Properties predicted by machine learning for possibly hypothetical materials (not simulated directly)

* trigonal CuScS2 (space group P3m1), substitutional Cl impurity at the S site, under the most favorable growth conditions for the defect: ML-r2SCAN with HSE06 band edges (remark: further charges may be stable) ΔHf (EF = E_VBM + Eg/2) 0.72 eV